ML estimates for known or invented materials (not calculations):

[ML-r²SCAN with HSE06 band edges] Hf5Si3/Si(110) Schottky contact, with interfacial Er (remark: this method failed a lab check; 4f levels left out): Ec − EF at the interface = 0.31 eV
[ML-r²SCAN with HSE06 band edges] CdGaPS in R3m, Ga antisite on the Cd site, growth conditions giving the lowest defect formation energy (remark: further charges may be stable): defect formation enthalpy with the Fermi energy at midgap = -0.14 eV
[ML-HSE06 hybrid DFT] YFeBiMo2O10 in P-1: estimated Eg = 2.19 eV
[ML-r²SCAN+rVV10 with HSE06 band edges] Al(111)/BeO(10−10) interface: Ec − EF at the interface = 4.50 eV
[ML-r2SCAN meta-GGA] KNaAgF6 in C2: hole effective mass mh* = 37 m_0
[ML-r²SCAN+rVV10] K2Mg30Zn3HgAs2Se37 in Pmm2, absolute temperature 300 K: lattice thermal conductivity κl in the absence of isotopic disorder = 1.96 W m-1 K-1
[ML-r2SCAN meta-GGA] neodymium oxide fluoride (NdOF) in R-3m (remark: 4f levels left out): estimated Eg = 5.05 eV
[ML-r²SCAN+rVV10 with HSE06 band edges] ML GaSe/Td-WTe2 (remark: this method failed a lab check): Ec − EF at the interface = 1.26 eV
[ML-r²SCAN+rVV10] YHg4SbP6 in P2_1/c: estimated Eg = 0.37 eV
[ML-HSE06 hybrid DFT] CaY2ZrO6 in R3, Nb dopant on a Zr site (remark: further charges may be stable): donor level (1+/0) above Ev = 4.38 eV
[ML-r²SCAN+rVV10 with HSE06 band edges] Cr(110)/MgTiO3(0001) interface: Ec − EF at the interface = 0.70 eV
[ML-r²SCAN+rVV10] P4/nmm AgLaOS(001)/R-3 CaPtF6(11-20) interface (remark: this method failed a lab check): work of interfacial separation = 0.66 J/m^2